# Surrogate-model predictions (not simulated directly)

Calculations on Sr₃(BO₃)As in P6₃/mmc, no. 194 with ML-HSE06 yield a high-frequency polarizability α∞ of 19.8 Å³ per formula unit.
With ML-r2SCAN with HSE06 band edges, we obtain for ScPt₃ in contact with InGaAs₂ (001) (remark: this method failed a lab check) a hole barrier height of 0.57 eV.
Calculations on Tl₂ZrTi₂S₆ in P-1, no. 2 with ML-r2SCAN yield a hole density-of-states effective mass of 3.30 mₑ.
Calculations on BaP2Te2Se6 in P-1 with ML-r2SCAN+rVV10 yield a predicted volume deformation potential of the minimum direct band gap of 1.88 eV.
Calculations on Bi₅SrSe₄ in I4/m, no. 87 with ML-r2SCAN yield a longitudinal elastic wave velocity (vl) of 2.87 km/s.
Calculations on NCaMgZn in P4mm with ML-r2SCAN yield an ε2^inter(1.25 eV) of 6.7.
With ML-r2SCAN, we obtain for a (10-14) slab of ordered Mg₀.₅Zn₀.₅O in R-3m, no. 166 a half the trace of the surface stress tensor (tensile positive) of 3.62 N/m.
Calculations on HfTi₂MnIn₂ in P1, no. 1 with ML-r2SCAN yield a bare conduction-electron plasma energy Ep of 2.13 eV.
Calculations on SrPd₅Zn₂ in C2/m, no. 12 with ML-r2SCAN yield a universal anisotropic index of 0.71.
With ML-r2SCAN with HSE06 band edges, we obtain for ZrCr2 on ZnO(000-1) (remark: this method failed a lab check) a hole barrier height of 2.50 eV.
With ML-r2SCAN, we obtain for lithium metaniobate (LiNbO₃) in P-1, no. 2 (calculated at 300 K) a median τ of heat-carrying phonons of 6.0 ps.
Calculations on DyTlSb₃Au₃S₁₁ in P-1, no. 2 with ML-r2SCAN+rVV10 yield a mass density of 5.94 g cm⁻³.